crystal  space group  case  theory  remark  result
Ta-Hf-La-O glass (cation ratio Ta:Hf:La = 45:43:12)  -  -  ML-DFT-r2SCAN  a learned potential made the glass  ε(0) 19.3
hafnium-germanium-tellurium-selenium glass (10 at.% Hf, 27 at.% Ge, 15 at.% Te and 48 at.% Se)  -  -  ML-DFT-r2SCAN  a learned potential made the glass  ε(0) 14.3
interface between Ag₃Sb and AlGaN₂ (101̄0)  -  -  ML-DFT-r2SCAN  -  interface energy 1.74 J/m²
ordered Ga₀.₅Al₀.₅P  I4̄2d  temperature: 300  ML-DFT-r2SCAN  -  average lattice thermal conductivity κ_L at 300 K without isotope scattering (Boltzmann transport equation, r2SCAN) 49 W m-1 K-1